Machine-learning estimates, not calculations

{"formula": "ZrSiO4", "sg": "I41/amd", "case": "interstitial C next to interstitial K", "xc": "ML-HSE06 hybrid DFT", "remark": "shallow levels aren't counted", "(+2/+1) double donor level above the valence band [eV]": 2.97}
{"formula": "MgO", "sg": "Fm-3m", "case": "Fe on Mg's site next to a vacancy of O", "xc": "ML-estimated HSE06 hybrid DFT", "Eb ((Fe_{Mg}-Vac_{O})^{-1} from Fe_{Mg}^{-1} + Vac_{O}^{0}, positive means attraction) [eV]": 0.72}
{"formula": "wurtzite ZnO", "sg": "P63mc", "case": "vacancy of Zn next to interstitial F", "xc": "ML-predicted HSE06 hybrid DFT", "Eb ((Vac_{Zn}-F_{i})^{-1} from Vac_{Zn}^{0} + F_{i}^{-1}, positive means attraction) [eV]": 1.76}
{"formula": "monoclinic hafnium dioxide", "case": "defect pair of Y substituting for Hf and interstitial O (Y_{Hf}–O_{i})", "xc": "ML-estimated HSE06 hybrid DFT", "Eb ((Y_{Hf}-O_{i})^{+1} from Y_{Hf}^{-1} + O_{i}^{+2}, positive means attraction) [eV]": 0.94}
{"formula": "fluorite calcium difluoride", "case": "defect pair of Li at an interstitial site and Li at an interstitial site (Li_{i}–Li_{i})", "xc": "ML-predicted HSE06 hybrid DFT", "Eb ((Li_{i}-Li_{i})^{0} from Li_{i}^{-1} + Li_{i}^{+1}, positive means attraction) [eV]": 1.41}
{"formula": "alpha-quartz germanium oxide", "case": "defect pair of Cd substituting for Ge and Mg substituting for Ge (Cd_{Ge}–Mg_{Ge})", "xc": "estimated HSE06 hybrid DFT", "Eb ((Cd_{Ge}-Mg_{Ge})^{0} from Cd_{Ge}^{0} + Mg_{Ge}^{0}, positive means attraction) [eV]": 2.17}
{"formula": "zinc-blende gallium(III) arsenide", "sg": "F-43m", "case": "defect pair of Y substituting for Ga and Ni at an interstitial site (Y_{Ga}–Ni_{i})", "xc": "ML-predicted HSE06 hybrid DFT", "remark": "shallow levels aren't counted", "(+2/+1) double donor level below the conduction band [eV]": 1.31}
{"formula": "quartz (silicon dioxide)", "sg": "P3_221", "case": "defect pair of Zr substituting for Si and N at an interstitial site (Zr_{Si}–N_{i})", "xc": "estimated HSE06 hybrid DFT", "Eb (neutral pair from neutral constituents, positive means attraction) [eV]": 0.42}
{"formula": "cubic yttrium(III) oxide", "sg": "Ia-3", "case": "defect pair of Ti substituting for Y and Li at an interstitial site (Ti_{Y}–Li_{i})", "xc": "surrogate HSE06 hybrid DFT", "Eb ((Ti_{Y}-Li_{i})^{+1} from Ti_{Y}^{0} + Li_{i}^{+1}, positive means attraction) [eV]": 0.38}
{"formula": "ordered Hf0.5Zr0.5O2", "sg": "Pc", "case": "defect pair of F substituting for O and Ge substituting for Zr (F_{O}–Ge_{Zr}), ordered alloy", "xc": "ML-estimated HSE06 hybrid DFT", "Eb (Fermi level at the host's own trapped hole's level, positive means attraction) [eV]": -0.07}
{"formula": "zinc-blende gallium(III) antimonide", "case": "defect pair of As substituting for Ga and Zn substituting for Ga (As_{Ga}–Zn_{Ga})", "xc": "ML-predicted HSE06 hybrid DFT", "Eb ((As_{Ga}-Zn_{Ga})^{+1} from As_{Ga}^{+2} + Zn_{Ga}^{-1}, positive means attraction) [eV]": 0.44}
{"formula": "4H-SiC", "sg": "P63mc", "case": "O on C's site next to Pt on C's site", "xc": "ML-estimated HSE06 hybrid DFT", "remark": "shallow levels aren't counted", "(-1/-2) double acceptor level above the valence band [eV]": 3.1}